ML-r²SCAN+rVV10 gives Co2SrN2 [No. 140] a modulus of elasticity in shear of 39.8 GPa. ML-r²SCAN+rVV10 gives Li2PtBr6 [P-31m] a modulus of elasticity in shear of 11.1 GPa.